Q: What does ML-r²SCAN give for Ca2MnRh3As4 in P-4m2?
A: The normalized volume derivative of the magnetic moment, (V/M)(dM/dV) is 0.57.

Q: What does ML-r²SCAN give for hexagonal PtAg<sub>2</sub>InSr<sub>2</sub> in P6<sub>3</sub>/mmc?
A: The lowest principal unscreened plasma frequency is 3.32 eV.

Task: estimate the ML-r²SCAN result for a neutral In monovacancy in tetragonal RuIn<sub>2</sub>ZnAl<sub>6</sub>Ti<sub>4</sub> in I-42d (In-rich).
Answer: variation of the total magnetic moment 0.01 Bohr magnetons

Q: What does ML-r²SCAN give for Ti3Zn5 in Fmmm?
A: The ω<sub>p</sub>,max is 3.93 eV.

Q: What does ML-r²SCAN give for Rh7Pd5Be10 in Amm2?
A: The electronic density of states at the Fermi level N(E<sub>F</sub>) is 0.381 per eV per atom.

Q: What does ML-r²SCAN give for rhombohedral Ag<sub>2</sub>PbS<sub>6</sub>H<sub>6</sub> in R-3?
A: The polaron mass for electrons is 0.45 mₑ.

Task: estimate the ML-r²SCAN result for monoclinic Sc<sub>6</sub>SrSi<sub>5</sub>O<sub>20</sub> in Cm (T = 300 K).
Answer: median phonon mean free path for heat conduction 22.3 nm

Task: estimate the ML-r²SCAN result for ScTiN in Pnma.
Answer: universal elastic anisotropy (A<sub>U</sub>) 3.6

Q: What does ML-r2SCAN+rVV10 give for orthorhombic GdOI in Pmmn?
A: The separation between the lowest conduction band and the next one of the same spin is 0.02 eV.

Q: What does ML-r²SCAN give for monoclinic CoLuBaO<sub>4</sub> in Cm?
A: The Weiss temperature is -43 K.

Q: What does ML-r²SCAN give for orthorhombic Ac<sub>2</sub>KRbF<sub>8</sub> in Pmmm?
A: The r2SCAN band gap without spin-orbit coupling is 7.17 eV.

Task: estimate the ML-r²SCAN result for orthorhombic Ru<sub>6</sub>Cr<sub>4</sub>V<sub>4</sub>Al<sub>5</sub> in Immm.
Answer: DOS(E<sub>F</sub>) 0.360 per eV per atom

Task: estimate the ML-r2SCAN+rVV10 result for rhombohedral Sr<sub>3</sub>Tl<sub>2</sub>Se<sub>6</sub> in R-3m.
Answer: atomisation energy per atom 3.77 eV per atom

Task: estimate the ML-r²SCAN result for monoclinic Ga<sub>4</sub>Cu<sub>2</sub>Sc<sub>3</sub> in C2/m.
Answer: solar absorptance α<sub>s</sub> (opaque) 44.8 %

Task: estimate the ML-r²SCAN result for orthorhombic Cu<sub>2</sub>Zr<sub>4</sub>Ni in Cmmm.
Answer: width of the photon-energy range with hyperbolic dispersion 0.000 eV

Q: What does ML-r²SCAN give for AgIn3O6 in P2/m?
A: The hole DOS mass m<sub>dh</sub> is 6.3 mₑ.